Machine-learning estimates, not calculations

surrogate r²SCAN+rVV10 predicts that Fm-3m YH2(111) on R-3m CuRhO2(10-14) (remark: this method failed a lab check: work of separation) has a work of separation W_sep of 3.8 J/m².
surrogate r²SCAN+rVV10 predicts that LaRh (010)/Pt₂Si (100) has a work of separation W_sep of 2.65 J/m².
surrogate r²SCAN+rVV10 gives PtGe (001)/Sr₃Sn₂O₇ (100) (remark: this method failed a lab check: work of separation) a work of separation W_sep of 1.09 J/m².
surrogate r²SCAN+rVV10 predicts that Fm-3m Co2FeSi(111) on P-6m2 GaSe(0001) (remark: this method failed a lab check: work of separation) has a work of separation W_sep of 1.11 J/m².
surrogate r²SCAN+rVV10 predicts that ZnSiAs₂ (100)/SiS₂ (010) has a work of separation W_sep of 0.23 J/m².
surrogate r²SCAN+rVV10 predicts that R-3m CdCl2(0001) on C2/m MgMoO4(110) has a work of separation W_sep of 0.22 J/m².
surrogate r²SCAN+rVV10 predicts that Mo₃Si (100)/Ta (110) has a work of separation W_sep of 4.78 J/m².
surrogate r²SCAN+rVV10 predicts that Ru (0001) in contact with VSi-terminated V₃Si (001) (remark: this method has passed no lab check, and failed one on pairs that react) has a work of separation W_sep of 5.77 J/m².